Estimates for ideal, clean interfaces

Task: estimate the ML-estimated r²SCAN+rVV10 result for anti-ThCr2Si2-type Gd2BiO2(001)/rhombohedral CaCN2(01-12) (remark: this method failed a lab check: work of separation).
Answer: work of separation W_sep 1.2 J/m²

Task: estimate the ML-estimated r²SCAN+rVV10 result for Cmcm ZrSi2(001) on P-3m1 SrMg2Bi2(10-11) (remark: this method failed a lab check: work of separation).
Answer: work of separation W_sep 0.93 J/m²

Q: What does ML-estimated r²SCAN+rVV10 give for cubic RbI(110)/orthorhombic CaCl2(110)?
A: The work of separation W_sep is 0.3 J/m².

Task: estimate the ML-estimated r²SCAN+rVV10 result for rhombohedral Bi(01-12)/β′-TaRu(101).
Answer: work of separation W_sep 2.36 J/m²

Task: estimate the ML-estimated r²SCAN+rVV10 result for CuPd(110) deposited on B-type pentoxide-structured Nb2O5(111) (remark: this method failed a lab check: a work of adhesion's change between two substrates).
Answer: work of separation W_sep 1.09 J/m²

Task: estimate the ML-estimated r²SCAN+rVV10 result for TiSi2(010) (Cmcm)/cubic VN(100).
Answer: work of separation W_sep 2.49 J/m²

Task: estimate the ML-estimated r²SCAN+rVV10 result for MAX-phase Zr2InN(0001)/cubic PtAl(110).
Answer: work of separation W_sep 3.99 J/m²

Q: What does ML-estimated r²SCAN+rVV10 give for Pmmn Cu3Ge(001) on P-3m1 La2O3(0001) (remark: this method failed a lab check: work of separation)?
A: The work of separation W_sep is 0.88 J/m².

Q: What does ML-estimated r²SCAN+rVV10 give for antifluorite Ir2P(110)/hexagonal TlInS2(10-12) (remark: this method failed a lab check: work of separation)?
A: The work of separation W_sep is 1.6 J/m².

Task: estimate the ML-estimated r²SCAN+rVV10 result for cubic LuRh2(100)/NaCl-type HoN(100) (remark: this method failed a lab check: work of separation).
Answer: work of separation W_sep 2.22 J/m²

Task: estimate the ML-estimated r²SCAN+rVV10 result for hexagonal MgB2(10-11)/cubic TiRu(110).
Answer: work of separation W_sep 4.14 J/m²

Task: estimate the ML-estimated r²SCAN+rVV10 result for I-4 Ni3P(101) on Pnnm RuSb2(110) (remark: this method failed a lab check: work of separation).
Answer: work of separation W_sep 2.49 J/m²

Task: estimate the ML-estimated r²SCAN+rVV10 result for trigonal Ta2C(0001)/orthorhombic MoO3(100) (remark: this method failed a lab check: work of separation).
Answer: work of separation W_sep 3.57 J/m²

Q: What does ML-estimated r²SCAN+rVV10 give for Fm-3m LaMg3(100) on Pm-3m PbTiO3(100) (remark: this method failed a lab check: work of separation)?
A: The work of separation W_sep is 2.3 J/m².

Q: What does ML-estimated r²SCAN+rVV10 give for bcc Cr(110)/hexagonal Ru2B3(10-10)?
A: The work of separation W_sep is 5.06 J/m².

Task: estimate the ML-estimated r²SCAN+rVV10 result for Fm-3m Cs2GeF6(111) on R-3m RbNdO2(0001).
Answer: work of separation W_sep 0.29 J/m²

Task: estimate the ML-estimated r²SCAN+rVV10 result for Pm-3n Mo3Si(100) on P-31m CdAs2O6(10-10) (remark: this method failed a lab check: work of separation).
Answer: work of separation W_sep 3.53 J/m²

Q: What does ML-estimated r²SCAN+rVV10 give for rutile IrO2(110)/cubic ZrMo2(111)?
A: The work of separation W_sep is 5.13 J/m².

Q: What does ML-estimated r²SCAN+rVV10 give for tetragonal Zr2Ni(101)/tetragonal Sm2O2Te(101) (remark: this method failed a lab check: work of separation)?
A: The work of separation W_sep is 2 J/m².

Task: estimate the ML-estimated r²SCAN+rVV10 result for monoclinic CuAl(11-2)/tetragonal Nb5Se4(100).
Answer: work of separation W_sep 1 J/m²

Q: What does ML-estimated r²SCAN+rVV10 give for cubic Mg3NF3(100)/cubic SrF2(110)?
A: The work of separation W_sep is 0.89 J/m².

Task: estimate the ML-estimated r²SCAN+rVV10 result for tetragonal TiAl(110)/orthorhombic V6Si5(010).
Answer: work of separation W_sep 3.62 J/m²

Q: What does ML-estimated r²SCAN+rVV10 give for cubic YB12(100)/hexagonal GaN(11-20) (remark: this method failed a lab check: work of separation)?
A: The work of separation W_sep is 3.34 J/m².

Q: What does ML-estimated r²SCAN+rVV10 give for Fm-3m Rh2P(111) on P63/mmc Zr2InN(10-10)?
A: The work of separation W_sep is 2.24 J/m².

Q: What does ML-estimated r²SCAN+rVV10 give for P42/nmc HfO2(001) on Fm-3m Cs2SnCl6(100)?
A: The work of separation W_sep is 0.27 J/m².

Task: estimate the ML-estimated r²SCAN+rVV10 result for Pm-3n W(110) on P21/m Nb2Se3(10-1).
Answer: work of separation W_sep 2.13 J/m²

Q: What does ML-estimated r²SCAN+rVV10 give for cubic Ca(111)/rhombohedral Ba3As2O8(0001) (remark: this method failed a lab check: work of separation)?
A: The work of separation W_sep is 0.61 J/m².

Q: What does ML-estimated r²SCAN+rVV10 give for fluorite-type DyH2(111)/rhombohedral AlF3(0001) (remark: this method failed a lab check: work of separation)?
A: The work of separation W_sep is 1.12 J/m².

Q: What does ML-estimated r²SCAN+rVV10 give for orthorhombic Mo2C(101)/orthorhombic ZnSiN2(100) (remark: this method failed a lab check: work of separation)?
A: The work of separation W_sep is 2.58 J/m².

Q: What does ML-estimated r²SCAN+rVV10 give for trigonal Co2AlSi2(11-20)/cubic YN(100) (remark: this method failed a lab check: work of separation)?
A: The work of separation W_sep is 1.4 J/m².

Task: estimate the ML-estimated r²SCAN+rVV10 result for I4/mmm Ba2ZnN2(001) on C2/c Ba2ZnO3(001).
Answer: work of separation W_sep 0.77 J/m²

Task: estimate the ML-estimated r²SCAN+rVV10 result for Mo(110) deposited on Zr-ended aluminium diboride-structured ZrB2(0001) (remark: this method has passed no lab check, and failed one on pairs that react).
Answer: work of separation W_sep 4.65 J/m²